amorphous W19.9Nb9.9Al1.2O34.5N34.5 by ML-r²SCAN+rVV10 (remark: a learned potential made the glass) → volumetric mass density 7.16 g/cm3
amorphous Ba/W-doped Ta2O5 (4 cation % Ba and 2 cation % W) by ML-r²SCAN+rVV10 (remark: a learned potential made the glass) → volumetric mass density 7.39 g/cm3
amorphous Si-doped WO3 (11 cation % Si) by ML-r²SCAN+rVV10 (remark: a learned potential made the glass) → volumetric mass density 5.06 g/cm3
amorphous Hf68La32 oxynitride with 31% N by ML-r²SCAN+rVV10 (remark: a learned potential made the glass) → volumetric mass density 8.49 g/cm3
amorphous Si-B-La-Al-O (cation ratio Si:B:La:Al = 68:14:11:7) by ML-r²SCAN+rVV10 (remark: a learned potential made the glass) → volumetric mass density 2.74 g/cm3
amorphous Ni61Si39 oxide by ML-r²SCAN+rVV10 (remark: a learned potential made the glass) → volumetric mass density 3.83 g/cm3
amorphous Si45B37Co18 oxide by ML-r²SCAN+rVV10 (remark: a learned potential made the glass) → volumetric mass density 2.44 g/cm3
amorphous Ta75Cu16In9 oxide by ML-r²SCAN+rVV10 (remark: a learned potential made the glass) → volumetric mass density 7.45 g/cm3